Rough figures, taken from calculations and perturbed at random

At the approximate HSE06 level, Cl on O's site next to Cl on O's site in cuprite Cu2O shows a +2/+1 thermodynamic level below the CBM of 1.86 eV.

At the approximate HSE06 level, a complex of C substituting for O and the Li-on-Ga substitution at nearest-neighbour separation in monoclinic Ga2O3 (remark: C_O–Li_Ga(+4) has rearranged away from the named sites) shows a ε(+4/+2) measured down from the conduction band edge of 1.48 eV.

According to approximate HSE06, Si on C's site next to Ti on Si's site in 4H-SiC has a 0/-1 transition level relative to the CBM (downward) of 0.39 eV.

At the approximate HSE06 level, Fe at a Ga site beside C in place of one N atom in wurtzite GaN shows an energy of the 0/-1 transition below the conduction band bottom of 1.3 eV.

At the approximate HSE06 level, C substituting for O next to a Zn atom occupying an In site in bixbyite In2O3 (remark: C_O–Zn_In(+5) may not be converged) shows a CBM-referenced depth of ε(+5/+3) of 0.47 eV.

According to approximate HSE06, a single Mg atom replacing Al directly beside C substituting for N in 2H-AlN (remark: C_N–Mg_Al(+4) can rearrange into a lower defect; C_N–Mg_Al(+4) may not be converged) has a +4/0 transition level relative to the CBM (downward) of 4.73 eV.

According to approximate HSE06, a complex of a W_Hf substitution and a V_Hf vacancy in monoclinic HfO2 (remark: W_Hf–v_Hf can rearrange into a lower defect) has a charge transition level (-2/-3) below the conduction band minimum of 2.13 eV.

According to approximate HSE06, the 1NN complex of an extra O atom between lattice sites with an extra O atom between lattice sites in bixbyite Y2O3 has a transition level below conduction band (+2/+1) of 5.13 eV.